formula; method; remark; estimated optical band gap (Tauc) [eV]
a-TeO2–HfO2–Al2O3 (73.8 mol% TeO2, 23.6 mol% HfO2, 2.6 mol% Al2O3); ML-r2SCAN with HSE06's shift; "a learned potential made the glass; this method failed a lab check"; 3.72
a-Ge48Te40S12; ML-r2SCAN with HSE06's shift; "a learned potential made the glass; this method failed a lab check"; 0.41
a-Te41Sb30Mg23Se6; ML-r2SCAN with HSE06's shift; "a learned potential made the glass; this method failed a lab check"; 1.17
a-Se42Te36In22; ML-r2SCAN with HSE06's shift; "a learned potential made the glass; this method failed a lab check"; 0.84
a-Si0.7Ge0.22Ca0.08O0.77N0.77; ML-r2SCAN with HSE06's shift; "a learned potential made the glass; this method failed a lab check"; 4.45
a-La2O3–P2O5–B2O3 (61 mol% La2O3, 34 mol% P2O5, 5 mol% B2O3); ML-r2SCAN with HSE06's shift; "a learned potential made the glass; this method failed a lab check"; 6.06
a-ZrO2–HfO2–TiO2–La2O3 (43.5 mol% ZrO2, 35.2 mol% HfO2, 17.6 mol% TiO2, 3.6 mol% La2O3); ML-r2SCAN with HSE06's shift; "a learned potential made the glass; this method failed a lab check"; 4.46
a-Y2O3-ZrO2 (molar ratio 62.6:37.4); ML-r2SCAN with HSE06's shift; "a learned potential made the glass; this method failed a lab check"; 5.27
amorphous Hf87Al8Mg5 oxynitride with 13% N; ML-r2SCAN with HSE06's shift; "a learned potential made the glass; this method failed a lab check"; 4.28
a-B2O3–SiO2–Li2O (48 mol% B2O3, 37.4 mol% SiO2, 14.6 mol% Li2O); ML-r2SCAN with HSE06's shift; "a learned potential made the glass; this method failed a lab check"; 7.57
amorphous La96Te4 oxide; ML-r2SCAN with HSE06's shift; "a learned potential made the glass; this method failed a lab check"; 4.44
amorphous Zr84Si16 oxynitride with 59% N; ML-r2SCAN with HSE06's shift; "a learned potential made the glass; this method failed a lab check"; 3.03
a-Te46As27Se18Ge9; ML-r2SCAN with HSE06's shift; "a learned potential made the glass; this method failed a lab check"; 0.85
a-Ta2O5–Al2O3 (61 mol% Ta2O5, 39 mol% Al2O3); ML-r2SCAN with HSE06's shift; "a learned potential made the glass; this method failed a lab check"; 4.85
a-GeO2–Y2O3 (83.7 mol% GeO2, 16.3 mol% Y2O3); ML-r2SCAN with HSE06's shift; "a learned potential made the glass; this method failed a lab check"; 4.63
amorphous Ge58N42 oxide; ML-r2SCAN with HSE06's shift; "a learned potential made the glass; this method failed a lab check"; 4.60
a-Te53Ag27S14Se6; ML-r2SCAN with HSE06's shift; "a learned potential made the glass; this method failed a lab check"; 0.41
amorphous Hf98Al2 oxide; ML-r2SCAN with HSE06's shift; "a learned potential made the glass; this method failed a lab check"; 5.46
a-Te69Ge22Y9; ML-r2SCAN with HSE06's shift; "a learned potential made the glass; this method failed a lab check"; 0.66
amorphous Sn44Hf33In15Si8 oxide; ML-r2SCAN with HSE06's shift; "a learned potential made the glass; this method failed a lab check"; 3.35
amorphous Ge17Ga26P48Te9; ML-r2SCAN with HSE06's shift; "a learned potential made the glass; this method failed a lab check"; 1.24
amorphous W48P29Ba23 oxide; ML-r2SCAN with HSE06's shift; "a learned potential made the glass; this method failed a lab check"; 4.48
a-Se47Ge32Te21; ML-r2SCAN with HSE06's shift; "a learned potential made the glass; this method failed a lab check"; 1.06
a-Al2O3–Y2O3–ZrO2 (50.4 mol% Al2O3, 26.5 mol% Y2O3, 23 mol% ZrO2); ML-r2SCAN with HSE06's shift; "a learned potential made the glass; this method failed a lab check"; 5.64